# ML estimates

Calculations on FrHIF7 in C2/c with ML-r²SCAN (remark: without LO-TO splitting) yield a highest phonon wavenumber at q = 0 (without LO–TO splitting) of 2618 cm^-1.

Calculations on SrCrF₅ in C2/c with ML-PBEsol+U (remark: without LO-TO splitting) yield a highest phonon wavenumber at q = 0 (without LO–TO splitting) of 610 cm^-1.

Calculations on Sr3Al5Ge3Mo3 in P63/mmc with ML-r²SCAN (remark: without LO-TO splitting) yield a highest phonon wavenumber at q = 0 (without LO–TO splitting) of 379 cm^-1.

With ML-r²SCAN, we obtain for mercury(II) tungstate in Cmcm (remark: without LO-TO splitting) a highest phonon wavenumber at q = 0 (without LO–TO splitting) of 958 cm^-1.